# Neural-network predictions for possibly hypothetical materials (not simulated directly)

[ML-GW (G0W0 from r2SCAN)] tetragonal AlZn6CuSi2Se4S4 (I-42m): predicted band gap = 2.15 eV
[ML-HSE] triclinic C8H8Br2AgNiO2 (P-1): predicted band gap = 3.20 eV
[ML-HSE] orthorhombic PaZrV2O8 (Cmm2): predicted band gap = 2.01 eV
[ML-HSE] tetragonal PbInGdO6 (P42nm): predicted band gap = 1.96 eV
[ML-HSE] triclinic Na2HgBaF6 (P1): predicted band gap = 4.77 eV
[ML-HSE] tetragonal TiGeBi6 (P4/mmm): predicted band gap = 0.00 eV
[ML-G0W0 with spin-orbit coupling] trigonal BaMg3NiO5 (P3121): predicted band gap = 4.13 eV
[ML-HSE] Na2Sc3Ti4FeO12 (P4mm): predicted band gap = 0.62 eV